Estimated by a model fitted to DFT

monoclinic HfO2 (P2_1/c, #14), Ni on the Hf site adjacent to N in an interstitial position by estimated HSE06 → association energy (Ni_Hf[-2] + N_i[-1] -> (Ni_Hf–N_i)[-3], positive = bound) 0.2 eV
4H-SiC (P63mc), F on C's site next to Ge on C's site by surrogate HSE06 (remark: shallow levels aren't counted) → ε(+3/+1) − E_v 0.8 eV